Estimates for ideal, clean interfaces

Calculations on a cubic TmMg (100)/delafossite CuCrO2 (1-102) stack with ML-predicted r2SCAN+rVV10 (remark: this method failed a lab check: work of separation) yield a work of separation per unit area of 2.47 J m-2. With ML-predicted r2SCAN+rVV10, we obtain for a MAX-phase V2GaC (0001)/tetragonal TaO2 (100) stack a work of separation per unit area of 3.74 J m-2. With ML-predicted r2SCAN+rVV10, we obtain for an α-Li3N (10-10)/orthorhombic CsPbBr3 (010) stack a work of separation per unit area of 0.91 J m-2. With ML-predicted r2SCAN+rVV10, we obtain for Pd(111) on BeO(11−20) (wurtzite structure) (remark: this method failed a lab check: a work of adhesion's change between two substrates) an interface separation energy of 0.95 J m-2. With ML-predicted r2SCAN+rVV10, we obtain for I4/mmm NbPd3(001) on I4/mmm SrGa4(103) a work of separation per unit area of 2.8 J m-2. With ML-predicted r2SCAN+rVV10, we obtain for P-6m2 TaN(10-10) on Fm-3m LiBr(110) (remark: this method failed a lab check: work of separation) a work of separation per unit area of 0.26 J m-2. With ML-predicted r2SCAN+rVV10, we obtain for a hexagonal Ru (0001)/rhombohedral SrSn2As2 (0001) stack a work of separation per unit area of 1.98 J m-2. With ML-predicted r2SCAN+rVV10, we obtain for a tetragonal V8N (110)/rhombohedral Sr2NBr (10-14) stack (remark: this method failed a lab check: work of separation) a work of separation per unit area of 1.75 J m-2.